Surrogate-model predictions

1. R-3c Ga2O3(01-12) with a Pmmn Cu3Sn(100) overlayer: surrogate r2SCAN+rVV10 (remark: this method failed a lab check: work of separation) separation work 1.21 J m⁻²
2. P-3m1 Ag2F(10-10) with an I4_1/amd WB(001) overlayer: surrogate r2SCAN+rVV10 separation work 2.14 J m⁻²
3. Pmmn Ag3Sn(100) with a Pm-3m SrMg(111) overlayer: surrogate r2SCAN+rVV10 separation work 1.62 J m⁻²
4. P4/mmm FePt(100) on F-43m GaP(100): surrogate r2SCAN+rVV10 (remark: this method failed a lab check: work of separation) separation work 2.71 J m⁻²
5. Pnma Sb2Se3(100) with a Pm-3m VIr3(100) overlayer: surrogate r2SCAN+rVV10 (remark: this method failed a lab check: work of separation) separation work 3.02 J m⁻²
6. Fm-3m Mg2Si(110) with a Pnnm CuSe2(101) overlayer: surrogate r2SCAN+rVV10 (remark: this method failed a lab check: work of separation) separation work 1.35 J m⁻²
7. Pm-3m ZrRh3(110) with a Pm-3m ThRh3(100) overlayer: surrogate r2SCAN+rVV10 separation work 4.78 J m⁻²
8. P-6m2 MoC(10-11) on Pnnm FeP2(001): surrogate r2SCAN+rVV10 (remark: this method failed a lab check: work of separation) separation work 3.62 J m⁻²
9. P-4m2 InGaP2(100) [zincblende (110)] with a P6_3/mmc WSe2(0001) overlayer: surrogate r2SCAN+rVV10 separation work 0.3 J m⁻²
10. R-3m B6As(10-11) on I-42d CuInTe2(110): surrogate r2SCAN+rVV10 separation work 1.46 J m⁻²
11. Fd-3m Lu2Ti2O7(100) with an Immm Ti3B4(001) overlayer: surrogate r2SCAN+rVV10 (remark: this method failed a lab check: work of separation) separation work 1.71 J m⁻²
12. MoN(0001)/Ag(001) interface: surrogate r2SCAN+rVV10 (remark: this method has passed no lab check, and failed one on pairs that react) ideal work of separation (W_sep) 1.87 J m⁻²